Machine-learning estimates, not calculations

Crystal	Method	Remark	Ideal work of separation [J m-2]
BaNbO₃(110) grown on HoHg(110)	ML-estimated r²SCAN+rVV10	-	1.89
Cu₃Au(111) grown on Sr₂Ge(100)	ML-estimated r²SCAN+rVV10	this method failed a lab check: work of separation	1.45
Cu(111) grown on SiO₂(101) [I4̄2d]	ML-estimated r²SCAN+rVV10	this method failed a lab check: work of separation	1.73
Ni(001)/Si-terminated Mo₃Si(110) (A15 type)	ML-estimated r²SCAN+rVV10	this method has passed no lab check, and failed one on pairs that react	4.26